crystal	method	remark	conduction band offset Ec(second layer) − Ec(first layer) [eV]
GaSb/InxAl1−xP (x = 0.75) heterostructure (substrate: Al0.9375Ga0.0625Sb(001))	ML-HSE06+SOC	this method failed a lab check	-0.18
Al0.75Ga0.25As0.625Sb0.375/Al0.8125Ga0.1875As0.625Sb0.375 on InP(001)	ML-HSE06+SOC	this method failed a lab check	-0.03
GaAs1−xSbx (x = 0.125)/Al0.5Ga0.5As0.75P0.25 heterostructure (substrate: Ge(110))	ML-HSE06+SOC	this method failed a lab check	0.28
AlAs1−xPx (x = 0.0625)/In0.0625Al0.9375As0.3125P0.6875 heterostructure (substrate: In0.125Al0.875As(001))	ML-HSE06+SOC	this method failed a lab check	-0.24